# Neural-network predictions for possibly hypothetical materials (not simulated directly)

[ML-r²SCAN+rVV10] Rb₂PaPuS₆ [Fm3̄m]: mean electron mass = 4 m_e
[ML-r2SCAN] Ag₂InBS₄ [P2₁/c]: mean electron mass = 0.25 m_e
[ML-r2SCAN] K2Ac2Ti3O10 [I4/mmm]: mean electron mass = 0.6 m_e
[ML-HSE06] CuRh₂O₄ [I4₁/amd]: mean electron mass = 3 m_e
[ML-r²SCAN+rVV10] Rb₂SnS₂ [Immm]: mean electron mass = 0.6 m_e
[ML-r²SCAN+rVV10] CuH₂₄C₂₂N₆O₇ [Cc]: mean electron mass = 25 m_e
[ML-r2SCAN] Na₄CdU₃As₈ [R3̄m]: mean electron mass = 7 m_e
[ML-r²SCAN+rVV10] Fr₂NiTe₂ [Immm]: mean electron mass = 0.9 m_e
[ML-r²SCAN+U] Gd₂Ni₂O₅ [P2₁/c]: mean electron mass = 4 m_e
[ML-r²SCAN+U] Bi15InV16O64 [I-4m2]: mean electron mass = 3 m_e
[ML-r²SCAN+rVV10] Cs₄W₂OCl₁₀ [Pbca]: mean electron mass = 23 m_e
[ML-r2SCAN] Ca₂Ge₃O₈ [C2/m]: mean electron mass = 0.4 m_e